Estimated by a model fitted to DFT

According to ML-predicted DFT (r2SCAN), diffusion of the Ru$_\text{C}$-V$_\text{C}$ complex in 4H-SiC (charge state +2) has a migration barrier of 5.58 eV.